Properties predicted by machine learning for real and hypothetical materials (not calculations):

ML-r²SCAN+rVV10 with HSE06 band edges run on AuI(001) (P4_2/ncm)/CaO2(001) (I4/mmm) stack finished: valence band offset (AuI relative to CaO2) = 1.3 eV
ML-r²SCAN+rVV10 run on IrPtSnSiSb (P2_1), (0 0 1) face finished: E_vac − EF = 4.6 eV